| Compound | Symmetry | Method | Hole eff. mass [m0] |
|---|---|---|---|
| cubic ScIn4Cl7 | P4332, cubic | ML-r2SCAN+rVV10 | 1.95 |
| monoclinic Cs6Na2In3Te6As4 | Cc, monoclinic | ML-r2SCAN+rVV10 | 4.3 |
| triclinic Cu2ZrO3 | P1, triclinic | ML-r2SCAN | 4.6 |
| rhombohedral LuY(BO3)2 | R-3, rhombohedral | ML-r2SCAN | 2.00 |
| tetragonal Na2CeNpCl8 | I-42m, tetragonal | ML-r2SCAN+U+rVV10 | 33 |
| AuAl3As2Te2 | P-4m2 | ML-r2SCAN+rVV10 | 0.54 |
| monoclinic Na6In2RhBrCl10 | P2/m, monoclinic | ML-r2SCAN+rVV10 | 2.37 |
| C7H7BrN2O | P21 | ML-r2SCAN+rVV10 | 6.2 |
| rhombohedral CdMn3I8 | R-3m, rhombohedral | ML-r2SCAN+U+rVV10 | 1.52 |
| triclinic Rb2Ti3Cu6TcO12 | P-1, triclinic | ML-r2SCAN+U | 9.0 |
| C4H16Br6N2Sn | Pnnm | ML-r2SCAN+rVV10 | 2.71 |
| orthorhombic LiTl2GeBr5 | Cmc21, orthorhombic | ML-r2SCAN+rVV10 | 0.99 |
| Ag2CdSiSe3O | Cm | ML-r2SCAN+rVV10 | 0.78 |
| monoclinic Na(NH3)I | P21/m, monoclinic | ML-r2SCAN+rVV10 | 2.24 |
| Rb3Sc3TiSe8 | R-3m | ML-r2SCAN+rVV10 | 0.48 |
| monoclinic Ba2GeVO6 | Cc, monoclinic | ML-r2SCAN+U | 11.5 |